Estimated by a model fitted to DFT

Task: estimate the ML-r2SCAN+rVV10 result for SrCaGe(100)/YPO4(110).
Answer: work of separation 0.62 J/m²

Task: estimate the ML-r2SCAN+rVV10 result for Im-3m W(110) on R-3m RbYS2(10-14) (remark: this method failed a lab check: work of separation).
Answer: work of separation 1.15 J/m²

Q: What does ML-r2SCAN+rVV10 give for Ca2Ge(001)/InTaO4(010)?
A: The work of separation is 1.75 J/m².

Q: What does ML-r2SCAN+rVV10 give for I41/a CaMoO4(001) on R-3m UO2F2(0001)?
A: The work of separation is 0.29 J/m².

Task: estimate the ML-r2SCAN+rVV10 result for perovskite CaSnO3(010)/FeAs2(010).
Answer: work of separation 1.44 J/m²

Task: estimate the ML-r2SCAN+rVV10 result for PtTe(0001)/VN(100).
Answer: work of separation 0.92 J/m²

Task: estimate the ML-r2SCAN+rVV10 result for P6/mmm ThNi2(10-11) on Fd-3m PrMg2(110).
Answer: work of separation 2.46 J/m²

Q: What does ML-r2SCAN+rVV10 give for Ba2Nb5O9(001)/AlInP2(100) [zincblende (110)] (remark: this method failed a lab check: work of separation)?
A: The work of separation is 0.92 J/m².

Q: What does ML-r2SCAN+rVV10 give for Pm-3n Mo3Si(100) on Fm-3m Cu(110)?
A: The work of separation is 4.01 J/m².

Q: What does ML-r2SCAN+rVV10 give for P42/n Zr3Si(100) on R-3c LaAlO3(01-12) (remark: this method failed a lab check: work of separation)?
A: The work of separation is 1.98 J/m².

Q: What does ML-r2SCAN+rVV10 give for TaN(10-11) [P-62m]/Ti2AlC(0001)?
A: The work of separation is 4.21 J/m².

Q: What does ML-r2SCAN+rVV10 give for Pt(100)/PtGe2(010)?
A: The work of separation is 3.66 J/m².

Q: What does ML-r2SCAN+rVV10 give for Ag3Sn(100)/tetragonal HfO2(101) (remark: this method failed a lab check: work of separation)?
A: The work of separation is 0.7 J/m².

Q: What does ML-r2SCAN+rVV10 give for InP(110)/CoCr2O4(110)?
A: The work of separation is 1.22 J/m².

Q: What does ML-r2SCAN+rVV10 give for NdHg(111)/Cu3Sn(100)?
A: The work of separation is 2.02 J/m².

Q: What does ML-r2SCAN+rVV10 give for Ti(0001)/ScAl3(110)?
A: The work of separation is 3.35 J/m².